These calculated values have been blurred a little, so none is exact.

Note that the approximate HSE06 (VASP, on a learned potential's structure, coarse mesh) average segregation energy per defect for a Σ = 13 (134) molybdenum grain boundary with O inserted into interstice 1 is about -2.7 eV.
Method: approximate HSE06; property: (0/-1) charge transition level above the VBM; structure: La on Zr's site in monoclinic ZrO2 (P21/c); value: 0.4 eV.
This section concerns a F_O-V_O pair in monoclinic gallium sesquioxide, whose metastable (+3/+2) charge transition level below the CBM in approximate HSE06 is 1.4 eV.
The approximate r²SCAN+rVV10 with HSE06 band edges number for the barrier height for electrons going from SrMg2Sb2 to BaMg2Bi2 of P-3m1 BaMg2Bi2(10-11) on P-3m1 SrMg2Sb2(10-11) is about 0.31 eV.
The approximate HSE06+SOC result for the E_seg relative to the bulk of substitutional Ga on Si site 3 (2 Ti and 4 Si neighbors) in layer 1 of the a-Ti0.33Si0.67/Si interface (sample 2) is about -1.1 eV.
The entry for P_Ge on the film side of the a-Ti0.50(Si,Ge)0.50/Si0.5Ge0.5 contact (sample 4, site 6, neighbors: 7 Ti + 1 Ge + 1 Si) records the approximate r²SCAN (VASP, relaxed, k points: 4) change in electron Schottky barrier height as 0.1 eV.
Based on approximate HSE06, the (+2/0) charge transition level below the CBM for a C_O-Y_Zr pair in m-zirconium(IV) oxide is estimated at 2.1 eV.
Property: energy at the Si site in bulk Si0.5Ge0.5 relative to the main interface site; system: P incorporated on Ge or Si sites at the boundary between the Si0.5Ge0.5 layer and the underlying Si(001) (1.69×10¹⁴ atoms/cm²) (remark: the alloy is an ordered stand-in); approximate r²SCAN value: 0.23 eV.
The short answer is that the approximate r²SCAN+rVV10 with HSE06 band edges barrier height for electrons going from Mo0.75W0.25Se2 to PtSTe for a PtSTe/MoxW1−xSe2 (x = 0.75) van der Waals heterostructure is -0.06 eV.
The predicted energy difference ΔE (Ga site in the 2nd GaAs atomic plane minus main interfacial site) for substitutional Fe on the Ga or In site at the In0.5Ga0.5P/GaAs(001) heterointerface (1.56×10¹⁴ atoms/cm²), using approximate r²SCAN, is about 0.10 eV.
Method: approximate r²SCAN; property: migration barrier for 3D diffusion; structure: Fe hopping between interstitial positions in yttrium aluminium garnet (Ia-3d, cubic, garnet, 3+ charge state, unpaired electrons: 5); value: about 1.04 eV.
For the E_bind (> 0 is attractive) for neutral defects for an Y_Zr-H_i pair in monoclinic zirconium(IV) oxide, the approximate HSE06 value is about 4.7 eV.
For a system consisting of a CH/BiOCl van der Waals heterostructure, the approximate r²SCAN+rVV10 with HSE06 band edges barrier height for electrons going from BiOCl to CH is 3.5 eV.
At the approximate HSE06 level, the energy with respect to the main interfacial site when substituting for phosphorus in the fourth atomic layer of InP for substitutional Sb on the As or P site at the In0.5Al0.5As/InP(001) heterointerface (1.43×10¹⁴ atoms/cm²) is 0.03 eV.
The value we adopt for the approximate r²SCAN+rVV10 ideal work of separation (W_sep) of the rhombohedral MgCN2(01-12)/rhombohedral NaLuS2(0001) interface is about 0.15 J m-2.
For a F_O-H_i pair in wurtzite zinc monoxide (P6_3mc, hexagonal) (remark: F_O–H_i(+2) is lower with its parts further apart), the (+2/0) charge transition level above the VBM expected from approximate r²SCAN is about 1.22 eV.
Going by approximate HSE06, the metastable (-3/-4) charge transition level below the CBM for a Ga_Al-O_i pair in α-aluminum(III) oxide (remark: some electrons of Ga_Al–O_i(-4) may be the host's own; Ga_Al–O_i(-4) may not be converged) should be 0.8 eV.
Q: What is the approximate HSE06 E_bind (> 0 is attractive) for Ca_Al^{0} + O_N^{+1} -> (Ca_Al–O_N)^{+1} for a Ca_Al-O_N pair in wurtzite aluminium nitride? A: 0.99 eV.
